Learned estimates of DFT results for real and hypothetical materials (not simulated directly)

Calculations on (NH₄)₂MgF₄ in P2₁/c with ML-r2SCAN+rVV10 yield a hole mass of 8.2 m_e. With ML-r2SCAN, we obtain for CeLaBeN₃ in P2₁/m a hole mass of 1.40 m_e.